La₂NiRh₃Ga₄ [P4̄m2] by ML-DFT (r2SCAN) => interband ε2 (2 eV) 17
RuAl₇ [Fm3̄m] by ML-DFT (r2SCAN) => interband ε2 (2 eV) 30
La₂Ir₂Bi₂C [Cmcm] by ML-DFT (r2SCAN) => interband ε2 (2 eV) 16
Au₂GaC [R3m] by ML-DFT (r2SCAN) => interband ε2 (2 eV) 18
Mg₈TiGa₃Si₄Ir₁₆ [P3̄m1] by ML-DFT (r2SCAN) => interband ε2 (2 eV) 17
WCo5 [Cmmm] by ML-DFT (r2SCAN) => interband ε2 (2 eV) 36
La₂PtYSn₄ [Amm2] by ML-DFT (r2SCAN) => interband ε2 (2 eV) 19
MgTi3GaNi4 [R32] by ML-DFT (r2SCAN) => interband ε2 (2 eV) 20
Hf3Ta2As2N4 [I4/mmm] by ML-DFT (r2SCAN) => interband ε2 (2 eV) 10
Mg₃Pt₇Au₄ [Cmmm] by ML-DFT (r2SCAN) => interband ε2 (2 eV) 19
La2YSc4Ni8Pt3 [Cmcm] by ML-DFT (r2SCAN) => interband ε2 (2 eV) 22
Ba₂Mg₄AuSn₃ [Imm2] by ML-DFT (r2SCAN) => interband ε2 (2 eV) 19
Y₄Au₅As [P4/mmm] by ML-DFT (r2SCAN) => interband ε2 (2 eV) 13
LaTa₂Ir₂ [I4/mmm] by ML-DFT (r2SCAN) => interband ε2 (2 eV) 19
Ba₂P [Fm3̄m] by ML-r2SCAN+rVV10 => interband ε2 (2 eV) 3.7
Zr₂Pd₂Te [P4/mbm] by ML-DFT (r2SCAN) => interband ε2 (2 eV) 22